Approximate values from a learned model for known or invented materials (not simulated directly):

With ML-r²SCAN, we obtain for the (Al_In + In_Al) defect complex in Al₃InGa₂N₆ (#140) (charge: 0) a defect formation energy E_form of a closely spaced antisite pair of -0.25 eV. With ML-r²SCAN, we obtain for K3LuV2O8 (P-3m1) (remark: without LO-TO splitting) a highest-frequency Γ mode without LO–TO splitting of 968 1/cm. Calculations on MnNiSb₆ (#12) with ML-r²SCAN yield a B_0 of 61 GPa. Calculations on an Al atom occupying a Zr lattice site (Al(Zr)) in NZP-type BaZr₄(PO₄)₆ (growth conditions giving the lowest defect formation energy) with ML-r²SCAN with HSE06 band edges (remark: further charges may be stable) yield a defect formation energy with E_F halfway between the VBM and CBM of 0.16 eV. Calculations on TaSi2 on AlAs(001) with ML-r²SCAN yield a γ_int of 1.81 J/m^2. Calculations on the (101̄) surface of NaZn₂GaTe₄ (#13) with ML-r²SCAN yield a γ_surf of 0.18 J/m^2. With an ML model of a learned potential, we obtain for amorphous Sr44Al37As19 oxide a density of 3.81 g/cm³. With ML-r²SCAN+U, we obtain for Mn₂NbPbBr₆F₄ (#2) an average electron effective mass of 13.5 mₑ. With ML-r²SCAN+rVV10, we obtain for K₂SrCdI₆ (#87) a predicted electronic band gap of 2.97 eV. Calculations on ZrC (110) (rock salt structure) with a La (111) overlayer with ML-r²SCAN+rVV10 (remark: this method failed a lab check) yield a W_sep of 3.58 J/m^2. Calculations on the HfGa₂–6H-SiC (0001) interface with ML-r²SCAN with HSE06 band edges (remark: this method failed a lab check) yield an n-type Schottky barrier height of 0.84 eV. With ML-HSE06+SOC, we obtain for the interface of InₓGa₁₋ₓP (x = 0.9375) with In₀.₄₃₇₅Ga₀.₅₆₂₅As₀.₇₅Sb₀.₂₅, coherently strained to (001)-oriented InP (remark: this method failed a lab check) a valence band offset ΔE_v (positive if lower in In₀.₄₃₇₅Ga₀.₅₆₂₅As₀.₇₅Sb₀.₂₅) of -0.73 eV.